These calculated values have been blurred a little, so none is exact

## HfZrO4 in Pc, F on O's site next to Sr on Hf's site, an ordered alloy
approximate HSE06 hybrid DFT results
remark: the host may rearrange around F_O–Sr_Hf(+2); the host may rearrange around F_O–Sr_Hf(+1)
charge-state transition level (2+/+) referenced to the VBM: 0.71 eV

## 4H-SiC in P63mc, S on C's site next to interstitial C
approximate HSE06 hybrid DFT results
binding energy (S_{C}^2+ + C_{i}^- ⇌ (S_{C}–C_{i})^+, > 0 is attractive): 1.08 eV

## α-Al2O3 in R-3c, C on O's site next to C on O's site
approximate HSE06 hybrid DFT results
remark: a level of C_O–C_O may be missing
binding energy (C_{O}^- + C_{O}^0 ⇌ (C_{O}–C_{O})^-, > 0 is attractive): 2.58 eV

## monoclinic ZrO2 in #14, defect pair of yttrium incorporated on the zirconium sublattice and yttrium incorporated on the zirconium sublattice
approximate HSE06 hybrid DFT results
remark: the host may rearrange around Y_Zr–Y_Zr(+1)
charge-state transition level (+/0) referenced to the VBM: 0.5 eV